These calculated values have been blurred a little, so none is exact

{"compound": "wurtzite GaN", "system": "W_i in the +3 charge state, unpaired electrons: 1", "method": "approximate r2SCAN", "activation energy for migration (within the (0 0 1) plane) [eV]": 1.94}
{"compound": "ZrO2", "space_group": "P42/nmc", "system": "mobile interstitial F, q = -1, tetragonal", "method": "approximate r2SCAN", "remark": "With this defect the whole of the smaller supercell can distort from the tetragonal structure, and fall in r2SCAN by 0.4 eV", "migration barrier (in all three dimensions) [eV]": 1.09}
{"compound": "rock-salt MgO", "system": "S interstitial with charge 0", "method": "approximate HSE06", "migration barrier (in all three dimensions) [eV]": 1.82}
{"compound": "m-HfO2", "system": "single Ta atom replacing Hf and Lu on the Hf sublattice side by side", "method": "approximate HSE06", "transition level for 0/-1 relative to the VBM [eV]": 4.69}
{"compound": "Al2O3", "space_group": "C2/m", "system": "Cr migration by the interstitial mechanism, θ-phase, charge 0, unpaired electrons: 4", "method": "approximate HSE06", "rate-limiting migration barrier (along [0 1 0]) [eV]": 0.11}
{"compound": "alpha-quartz SiO2", "space_group": "P3221", "system": "S_O-Zr_Si complex", "method": "approximate HSE06", "complex binding energy for total charge +1 [eV]": 0.71}
{"compound": "Si-I", "system": "In_Si-N_Si complex", "method": "approximate HSE06", "binding energy at E_F = mid-gap [eV]": 1.75}
{"compound": "4H-SiC", "system": "C replacing a Si atom next to a N atom occupying a C site", "method": "approximate HSE06", "complex binding energy for total charge +1 [eV]": 0.39}